Estimates, from a fitted model

A: rubidium thulium palladium iodide (Rb2Tm2PdI10) has an ML-estimated maximum zone-centre phonon frequency of 181 cm^-1. A: K3SbS3 (space group R3c) has an ML-estimated maximum zone-centre phonon frequency of 326 cm^-1. A: W2Ta2Mg2Ba4O17 has an ML-estimated maximum zone-centre phonon frequency of 935 cm^-1. A: BaSn(GeS3)3 has an ML-estimated maximum zone-centre phonon frequency of 436 cm^-1. A: barium copper oxide (BaCuO2) has an ML-estimated maximum zone-centre phonon frequency of 511 cm^-1. A: Be0.37Cd0.63Se has an ML-estimated maximum zone-centre phonon frequency of 463 cm^-1. A: FeBi2I2O9 has an ML-estimated maximum zone-centre phonon frequency of 783 cm^-1. A: rubidium neodymium titanium oxide (Rb2Nd2Ti3O10) has an ML-estimated maximum zone-centre phonon frequency of 827 cm^-1.